formula; space group; system; theory; remark; result
PtMg; P4/mmm; neutral Mg vacancy, Mg-rich; ML-r²SCAN; -; E_form 2.75 eV
iron fluorosulfate; C2/c; -; ML-r2SCAN+U; without LO-TO splitting; highest optical phonon frequency at Γ 1193 cm-1
YS on AlAs(110); -; -; ML-r²SCAN; -; areal energy density of the interface 0.36 J/m^2
Ba2Ca5Zn3Co6Ni4; P21; -; ML-r²SCAN; -; unscreened plasma frequency 1.81 eV
Mg2RuIn; Imm2; -; ML-r²SCAN; -; estimated VBM–CBM gap 0.00 eV
1L-MoS2 contacted by TaS2; -; -; ML-r2SCAN+rVV10; -; Wad (unrelaxed) 0.32 J/m^2
In6Te5Se2S8; Cc; V_Se^×, Se-rich; ML-r²SCAN; -; E_form 1.14 eV
Hf2Sn2P; P63/mmc; -; ML-r²SCAN; -; formation energy -0.65 eV per atom
Zr2CBi; P63/mmc; (11-20) facet; ML-r²SCAN; -; electron work function 3.42 eV
Ta(110) on top of LaInO3(100); -; -; ML-r2SCAN+rVV10 with HSE06 band edges; -; barrier height ΦBn 0.65 eV
Th3Si10Sn14Ir12Pd3; P4/mmm; -; ML-r²SCAN; -; shear elastic modulus 66 GPa
amorphous Si0.73Mg0.27O1.39N0.23; -; -; ML-r²SCAN; a learned potential made the glass; estimated bandgap with tail states 3.74 eV